| Crystal | Space group | Case | Method | Remark | Result |
|---|---|---|---|---|---|
| LaCuTe2 | P3m1 | (10-10) surface | an ML model of the study of adsorption in HSE06 (starting from r²SCAN's structures) | - | E_ads(Cl) from HSE06 -0.7 eV |
| MgN2S | P4/nmm | - | ML-r²SCAN | - | mean linear CTE at 300 K 15 10⁻⁶/K |
| film of rhombohedral InF3(01-12) on orthorhombic LiC(101), coincidence cell 2 | - | - | ML-r²SCAN+rVV10 with HSE06 band edges | - | hole barrier from InF3 into LiC -3.9 eV |
| amorphous As19Ge15Sb24Se42 | - | - | ML-r²SCAN | a learned potential made the glass | total dielectric constant (electronic + ionic) 19 |
| Ca2Ni5Cu12 | Imm2 | - | ML-r²SCAN | - | unscreened plasma frequency 3.8 eV |
| Te10TiTm5 | Fd-3m | (100) face | ML-RPBE | - | S adsorption energy (RPBE) -0.4 eV |
| phosphorene monolayer supported on Bi(01-12) | - | - | ML-r²SCAN+rVV10 with HSE06 band edges | this method failed a lab check | Schottky barrier Φ_n 0.5 eV |
| V4Fe3Ir2 | P-3m1 | - | ML-r²SCAN | - | E_f -0.3 eV atom⁻¹ |
| La12Na2O21Zn2 | C2/c | neutral Va_O, μ_O at the O-rich limit | ML-r²SCAN | - | formation energy E_f 5.1 eV |
| Au2FeNa3Sn3 | P-62m | (20-21) face | ML-r²SCAN | - | γ_surf 0.6 J/m^2 |
| amorphous In17Te79W4 | - | - | ML-r²SCAN+rVV10 | a learned potential made the glass | Young's modulus 22 GPa |
| Mn2O6SnZr | R3 | - | ML-r²SCAN+U | - | E_f -2.5 eV atom⁻¹ |
| Cu2N3Ni2Rh3Ru2 | P1 | - | ML-PBEsol | - | G-modulus 90 GPa |
| ScSe3Sn | P-31m | - | ML-r²SCAN+rVV10 | - | E_f -1.1 eV atom⁻¹ |
| O7Sr3Ti2 | I4/mmm | vanadium on the titanium site | ML-HSE06 | further charges may be stable | E(0/−) - E_VBM 2.6 eV |
| Fm-3m Xe(100) on P21/c SiO2(001) | - | - | ML-r²SCAN+rVV10 with HSE06 band edges | - | hole barrier from Xe into SiO2 2.4 eV |
| Al2CuP5Sn2 | P-4 | - | ML-r²SCAN and r²SCAN+rVV10 | - | electronic contribution to the dielectric constant 11 |
| amorphous Al0.59Si0.31Ta0.1O1.755 | - | - | ML-r²SCAN | a learned potential made the glass | predicted electronic gap counting tail states 4.1 eV |
| AgInSeTe | Cc | - | ML-r²SCAN+rVV10 | - | predicted bandgap energy 0.5 eV |
| OsSTe | P213 | - | ML-HSEsol | - | static dielectric constant 19 |
| CaRhRuO6 | P-31c | - | ML-r²SCAN | - | bulk modulus 108 GPa |
| MgTi2O5 | Cmcm | - | ML-r²SCAN | - | E_f -3.3 eV atom⁻¹ |
| C2/m NbTe2(10-1) on P2/c MgWO4(010) | - | - | ML-r²SCAN+rVV10 with HSE06 band edges | this method failed a lab check | Schottky barrier Φ_n 1.9 eV |
| amorphous Ge42Sb25Te33 | - | - | ML-r²SCAN+rVV10 | a learned potential made the glass | mass density ρ_m 5.7 g/cm^3 |